| Crystal | Space group | System | Method | Remark | Result |
|---|---|---|---|---|---|
| Al₀.₆₉Nb₀.₂Mg₀.₁₁O₁.₆₅ glass | - | - | ML-r2SCAN+rVV10 | a learned potential made the glass | energy of formation -3.11 eV/atom |
| SiH3F | P21/c | interstitial F | ML-r2SCAN with HSE06 band edges | further charges may be stable | (+1/0) charge transition level above the VBM 1.51 eV |
| SrTiO₃(100) (Pm3̄m) on SiGe(110) (F4̄3m) | - | - | ML-r2SCAN+rVV10 | this method failed a lab check | work of separation (WoS) 1.22 J/m² |
| Al0.4375Ga0.5625As/In0.4375Al0.5625As on GaAs(001) | - | - | ML-HSE06 + SOC | this method failed a lab check | CBO (In₀.₄₃₇₅Al₀.₅₆₂₅As relative to Al₀.₄₃₇₅Ga₀.₅₆₂₅As) -0.20 eV |
| Ca(OH)2 | P-3m1 | - | ML-r2SCAN and r2SCAN+rVV10 | - | static ε_r 7.6 |
| Al1 Na3 O3 | P1̄ | - | ML-r2SCAN meta-GGA | - | electron band mass 0.45 m0 |
| GeO2 | P41212 | (100) surface, from the bulk band edges | ML-r2SCAN meta-GGA | - | valence band maximum below the vacuum level 9.12 eV |
| Hf(0001) on LaPO4(010) (monazite structure) | - | - | ML-r2SCAN+rVV10 with HSE06 band edges | - | n-type Schottky barrier 2.64 eV |
| GdMg7B16 | P6/mmm | - | ML-r2SCAN meta-GGA | - | formation energy per atom -0.19 eV/atom |
| Al2 As3 In1 | Cc | aluminum–indium anti-site defect pair, charge: 0 | ML-r2SCAN+rVV10 | - | energy cost of swapping two nearby atoms 0.01 eV |
| Sr0.5Pb0.5TiO3/BiGaO3 on SrTiO3(001) | - | - | an ML model of a dielectric-dependent hybrid + SOC | this method failed a lab check | CBO (BiGaO₃ relative to Sr₀.₅Pb₀.₅TiO₃) 0.46 eV |
| Co3 Li1 | Fm3̄m | - | ML-r2SCAN meta-GGA | - | plasma energy 6.94 eV |
| LaYO₃/LaIn₀.₅Ga₀.₅O₃ heterostructure, strained to GdScO₃ (001) | - | - | an ML model of a dielectric-dependent hybrid + SOC | this method failed a lab check | CBO (LaGa₀.₅In₀.₅O₃ relative to LaYO₃) -1.61 eV |
| P2ZnSn | F-43m | (100) surface | ML-r2SCAN meta-GGA | - | surface energy 0.76 J/m² |
| silicon tantalum aluminum oxynitride glass (Si₀.₄₆Ta₀.₄₅Al₀.₀₉O₁.₆₁₃N₀.₃₇₈) | - | - | ML-r2SCAN meta-GGA | a learned potential made the glass | ΔE_f -2.51 eV/atom |
| Ag6 Ca1 Ge2 | P4/mmm | - | ML-r2SCAN+rVV10 | - | predicted band-gap energy 0.00 eV |
| C₁₂H₁₆CdBi₂O₈ | C2/m | - | ML-r2SCAN+rVV10 | - | hole effective mass 2.98 m0 |
| amorphous In52Ba35Zn13 oxide | - | - | ML-r2SCAN+rVV10 | a learned potential made the glass | density (d) 6.10 g/cm³ |
| Bi2Zr9Ir12Al5Sb2 | P-4m2 | - | ML-r2SCAN meta-GGA | - | predicted band-gap energy 0.00 eV |
| Ce1 Hf2 O6 | C2/m | - | ML-PBE0 | without LO-TO splitting | ω_max(Γ) 708 cm⁻¹ |
| 1L-MoSi₂N₄ in contact with Pd(111) | - | - | ML-r2SCAN+rVV10 with HSE06 band edges | this method failed a lab check | n-type Schottky barrier 0.70 eV |
| Te₀.₄₂Se₀.₃₃Ga₀.₂₅ glass | - | - | ML-r2SCAN meta-GGA | a learned potential made the glass | static relative permittivity 20.3 |
| film of CaTiO₃(010) (Pnma) on Sm₂O₂Te(102) (I4/mmm) | - | - | ML-r2SCAN+rVV10 with HSE06 band edges | 4f levels left out | VBO (CaTiO₃ relative to Sm₂O₂Te) -2.87 eV |
| Te₀.₅₂S₀.₄₅As₀.₀₃ glass | - | - | ML-r2SCAN+rVV10 | a learned potential made the glass | density (d) 4.42 g/cm³ |